Estimates, from a fitted model

Columns: ML-estimated room-temperature resistivity [μΩ cm]; ML-estimated shear modulus G [GPa]; ML-estimated Debye θ [kelvin]
Ta12CuOs4 | 57 110 310
EuVSe3 | 558 25 220
Fe5Ge5V2 | 180 80 430
TiAl12 | 27.5 43 460
HfCr6Ni3Te12S2 | 362 27 220
B6Au23 | 21.4 25 150
Y0.9Gd0.1Al5 | 33.5 45 440
W0.3Mo0.7C1.007 (space group P-6m2) | 18.3 270 740
Ce3In0.99Fe0.01O0.87 | 70 36 220
NdRh2B2N | 77 72 380
Ho2MgSb2 | 71 39 240
MgV6Sn6 | 163 72 380
Mn3In0.95Sc0.05O0.87 | 309 52 330
Zr1.8Hf0.2InC | 29.9 90 410
Sb2Se | 103 21 200
HoFe4Pt | 89 65 320